Within ML-r²SCAN, a (010)-oriented Al2Fe4Si3Rh4 surface (Pca21) is found to have a work function of 4.56 eV.
Within ML-r²SCAN, the (001) surface of BaAu3Bi3 (Pmmn) is found to have an adsorption energy of H by r2SCAN of 0.10 eV.